Estimated by a model fitted to DFT

P4/mmm CoPt (001) grown on Cmcm ZrSi (111) was studied in ML-estimated r²SCAN+rVV10, where its work of separation W_sep equals 4.41 J m⁻².
Within ML-estimated r²SCAN+rVV10, Pnma NiGe (011) grown on P4/nmm BiOF (001) (remark: this method failed a lab check: work of separation) is found to have a work of separation W_sep of 0.44 J m⁻².
Within ML-estimated r²SCAN+rVV10, P4/mmm MnIr(110) on I4/m Ba2CaWO6(110) (remark: this method failed a lab check: work of separation) is found to have a work of separation W_sep of 1.78 J m⁻².
Fm-3m CrN(100) on I4/mmm Ba3In2O6(001) was studied in ML-estimated r²SCAN+rVV10, where its work of separation W_sep equals 1.39 J m⁻².